Estimated by a model fitted to DFT

| crystal | space group | system | method | result |
|---|---|---|---|---|
| Si | - | aluminum-silver pair (AlSi–AgSi) | ML-predicted HSE06 | complex binding energy (positive if bound) for Ag_Si (q = +1) + Al_Si (q = -1) ⇌ (Ag_Si-Al_Si) (q = 0) 1.21 eV |
| GaAs | - | rhenium-lanthanum pair (ReGa–LaGa) | ML-HSE06 | complex binding energy (positive if bound) for La_Ga (q = 0) + Re_Ga (q = -1) ⇌ (La_Ga-Re_Ga) (q = -1) 0.14 eV |
| baddeleyite (ZrO2) | - | cobalt-carbon pair (Co_i–C_O) | ML-estimated HSE06 | complex binding energy (positive if bound) for neutral pair from neutral constituents 2.74 eV |
| molybdenite (MoS2) | P63/mmc, #194 | tantalum-nickel pair (TaMo–NiMo) | ML-predicted HSE06 | complex binding energy (positive if bound) for Ni_Mo (q = -1) + Ta_Mo (q = -1) ⇌ (Ni_Mo-Ta_Mo) (q = -2) -0.4 eV |
| zircon-type HfSiO4 | - | hydrogen-zinc pair (H_i–Zn_Si) | ML-predicted HSE06 | complex binding energy (positive if bound) for Zn_Si (q = -2) + H_i (q = -1) ⇌ (Zn_Si-H_i) (q = -3) -0.63 eV |
| beta-Ga2O3 | - | lithium-vacancy pair (Li_i–V_Ga) | ML-predicted HSE06 | complex binding energy (positive if bound) for neutral pair from neutral constituents 4.49 eV |
| quartz (SiO2) | P3221, #154 | gallium-bromine pair (GaO–BrO) | ML-HSE06 | complex binding energy (positive if bound) for Br_O (q = -1) + Ga_O (q = -1) ⇌ (Br_O-Ga_O) (q = -2) 0.33 eV |
| β-Si3N4 | - | hydrogen-scandium pair (H_i–Sc_Si) | surrogate HSE06 | complex binding energy (positive if bound) for neutral pair from neutral constituents 4.68 eV |
| Ge | - | nitrogen-tellurium pair (N_i–Te_Ge) | estimated HSE06 | complex binding energy (positive if bound) for p-type limit, E_F = E_v 0.28 eV |
| θ-Al2O3 | C2/m | vacancy of O next to interstitial Al | ML-predicted HSE06 | complex binding energy (positive if bound) for V_O (q = +2) + Al_i (q = +3) ⇌ (V_O-Al_i) (q = +5) -2.29 eV |
| monoclinic HfO2 | P21/c | N on O's site next to interstitial Ni | ML-estimated HSE06 | complex binding energy (positive if bound) for N_O (q = -1) + Ni_i (q = -2) ⇌ (N_O-Ni_i) (q = -3) -0.04 eV |
| tetragonal GeO2 | - | hydrogen-zinc pair (H_i–Zn_Ge) | ML-HSE06 | complex binding energy (positive if bound) for neutral pair from neutral constituents 3.93 eV |
| GaN | - | nitrogen-beryllium pair (N_i–Be_Ga) | ML-predicted HSE06 | complex binding energy (positive if bound) for Be_Ga (q = -1) + N_i (q = 0) ⇌ (Be_Ga-N_i) (q = -1) 0.94 eV |
| cubic Sc2O3 | Ia-3, #206 | chlorine-aluminum pair (Cl_i–Al_Sc) | estimated HSE06 | complex binding energy (positive if bound) for Al_Sc (q = +1) + Cl_i (q = +1) ⇌ (Al_Sc-Cl_i) (q = +2) 0.76 eV |
| InP | - | silicon-iodine pair (SiP–IP) | ML-HSE06 | complex binding energy (positive if bound) for I_P (q = +2) + Si_P (q = -1) ⇌ (I_P-Si_P) (q = +1) 0.49 eV |
| zinc-blende SiC | - | chlorine-potassium pair (Cl_i–K_Si) | ML-HSE06 | complex binding energy (positive if bound) for K_Si (q = +1) + Cl_i (q = +1) ⇌ (K_Si-Cl_i) (q = +2) 0.77 eV |
| α-SnO | P4/nmm, #129 | carbon-arsenic pair (CO–AsSn) | surrogate HSE06 | complex binding energy (positive if bound) for As_Sn (q = +1) + C_O (q = 0) + 2 h⁺ ⇌ (As_Sn-C_O) (q = +3) 1.99 eV |
| hexagonal La2O3 | P-3m1, #164 | hydrogen-zirconium pair (H_i–Zr_La) | surrogate HSE06 | complex binding energy (positive if bound) for neutral pair from neutral constituents 3.49 eV |